Estimates, from a fitted model

For each compound: ML-estimated static dielectric constant; ML-estimated melting temperature T_m [K]; ML-estimated average atomic volume [Å³]
Cu$_6$TaLaBa$_4$O$_{14}$ is 19.1 1600 13.7
LiHg$_{0.05}$Cd$_{0.95}$P is 16.6 1200 18.8
AgIH$_2$O$_5$ is 8.4 600 11.9
F3LiNi is 6.8 1300 10.0
magnesium hexafluorotitanate is 5.8 1200 13.9
antimony nitride (space group Cmce) is 25.1 990 17.1
Sr2CoSO6 is 10.7 1500 12.6
BaHfGe3O9 (space group P-6c2) is 9.2 1900 15.2
Ni$_2$MgV$_2$O$_8$ is 8.5 1600 11.0
Na$_{0.95}$Ag$_{0.05}$I is 7.1 830 34
NbNdSr$_2$O$_6$ is 30.7 2500 14.6
CaTi$_2$B$_2$O$_8$ (space group Pnma) is 19.5 1600 10.7
H$_8$CuCl$_2$O$_4$ is 5.2 510 10.2
Cu$_2$O$_4$Si is 7.6 1500 10.6
Rb$_{0.04}$Ba$_{0.96}$F$_2$ is 7.3 1600 19.9
Li$_3$SbAl$_{0.0006}$B$_{0.0584}$O$_{4.089}$ is 10.6 1500 9.5
Sc$_2$Yb$_2$Sb$_2$Te$_2$O$_7$ is 25.3 1500 17.0
Ba2Ca2P2O is 28.3 1700 26
ZnTi0.1Si0.9P2 is 11.9 1600 19.2
Ti$_4$Be$_3$CaO$_{12}$ is 168 1800 9.6
Er$_{2}$CuO$_{4}$ (space group P4/ncc, tetragonal) is 16.1 2000 12.1
CsTa0.03Nb0.97S2O9 is 11.1 980 15.9
Pr2P3H5S10 is 9.9 820 19.7
SnBr$_4$O$_{12}$ is 9.3 560 15.6
Mg$_2$Ag$_3$O$_6$Sb is 9.0 1500 12.9
Sc$_6$PrH$_3$O$_{12}$ is 17.6 1800 11.1
PbTi$_{0.72}$Hf$_{0.28}$O$_3$ is 200 1400 13.2
CdAs$_{1.96}$P$_{0.04}$ is 17.3 890 25
BaRe0.1Mo0.9P2O8 is 9.6 1400 14.0
Lu$_2$MgS$_2$O$_{14}$Te$_2$ (space group P$\bar{1}$) is 10.3 1200 13.5
DyFeSe3 is 20.6 1400 22
SrZr0.998Al0.002O3 is 34.3 2900 13.7